Estimated by a model fitted to DFT

Crystal & Method & Remark & Result \\
\hline
R-3m PtCoO2(01-12) on Pbam Y4C5(010) & ML-r²SCAN+rVV10 & - & work of separation per unit area 2.62 J m⁻² \\
IrAs$_{3}$(110) grown on NaBr(100) & ML-r²SCAN+rVV10 & - & work of separation per unit area 0.44 J m⁻² \\
Rb$_{2}$O(110) grown on SrNiF$_{6}$(10$\bar{1}$0) & ML-r²SCAN+rVV10 & - & work of separation per unit area 1.81 J m⁻² \\
Zr(0001)–VSi$_{2}$(11$\bar{2}$1) (C40 type) interface & ML-r²SCAN+rVV10 & this method has passed no lab check, and failed one on pairs that react & interface separation energy 4.06 J m⁻² \\